Estimated by a model fitted to DFT

With ML-estimated r2SCAN+rVV10, we obtain for P6/mmm HfB2(10-11) on Pnnm CaBr2(110) (remark: this method failed a lab check: work of separation) a work of separation of 0.5 J/m².

Calculations on Cmce LaOS(111) on Fm-3m PbF2(111) with ML-estimated r2SCAN+rVV10 yield a work of separation of 0.7 J/m².

With ML-estimated r2SCAN+rVV10, we obtain for Sn(110) deposited on NiGe(101) a work of separation of 2 J/m².

Calculations on Ta(110) deposited on BaAg₂(112) with ML-estimated r2SCAN+rVV10 yield a work of separation of 2.2 J/m².

Calculations on ScAl₃C₃(0001) deposited on ScAl₃N₄(010) [wurtzite (11-20)] with ML-estimated r2SCAN+rVV10 yield a work of separation of 1.8 J/m².

Calculations on BaNb₄O₆(001) deposited on Ca₄Sb₂O(001) with ML-estimated r2SCAN+rVV10 (remark: this method failed a lab check: work of separation) yield a work of separation of 0.9 J/m².

Calculations on WC(112̄0) deposited on Cr₃C(001) with ML-estimated r2SCAN+rVV10 yield a work of separation of 6.5 J/m².

With ML-estimated r2SCAN+rVV10, we obtain for Ru(0001) on LiTaO3(11−20) (lithium niobate structure) (remark: this method failed a lab check: a work of adhesion's change between two substrates) a work of separation of 1.6 J/m².

Calculations on Co₂Si(001) deposited on TiSi(001) with ML-estimated r2SCAN+rVV10 yield a work of separation of 3.5 J/m².

With ML-estimated r2SCAN+rVV10, we obtain for P6222 TaGe2(10-11) on P21/c MoO2(100) a work of separation of 1.6 J/m².

With ML-estimated r2SCAN+rVV10, we obtain for I4/mmm TiAl3(112) on Pm-3m FeNi3(110) a work of separation of 4.5 J/m².

Calculations on K₂Se₃(010) deposited on Ag₂O₃(010) with ML-estimated r2SCAN+rVV10 yield a work of separation of 1.7 J/m².